Output of a DFT surrogate for real and hypothetical materials.

Se₀.₆₄As₀.₂₉Sb₀.₀₇ glass / ML-r2SCAN+D3 (remark: a learned potential made the glass) / formation energy E_f: -0.04 eV atom⁻¹
Ta₀.₃₇Al₀.₃₂Sc₀.₃₁O₁.₈₇ glass / ML-r2SCAN meta-GGA (remark: a learned potential made the glass) / formation energy E_f: -3.19 eV atom⁻¹
tantalum silicon oxynitride glass (Ta₀.₅₆Si₀.₄₄O₂.₀₈₁N₀.₁₃₃) / ML-r2SCAN meta-GGA (remark: a learned potential made the glass) / formation energy E_f: -2.79 eV atom⁻¹
Se₀.₆₂Te₀.₁₈Si₀.₁₃Ga₀.₀₇ glass / ML-r2SCAN+D3 (remark: a learned potential made the glass) / formation energy E_f: -0.21 eV atom⁻¹
S₀.₅₂Ge₀.₃₆Si₀.₁₂ glass / ML-r2SCAN+D3 (remark: a learned potential made the glass) / formation energy E_f: -0.30 eV atom⁻¹
Ge₀.₆₂Ba₀.₃₈O₁.₆₂ glass / ML-r2SCAN meta-GGA (remark: a learned potential made the glass) / formation energy E_f: -2.45 eV atom⁻¹
Se₀.₅₇Sb₀.₂₈Ge₀.₁₅ glass / ML-r2SCAN+D3 (remark: a learned potential made the glass) / formation energy E_f: -0.16 eV atom⁻¹
amorphous Se79Y21 oxide / ML-r2SCAN meta-GGA (remark: a learned potential made the glass) / formation energy E_f: -1.88 eV atom⁻¹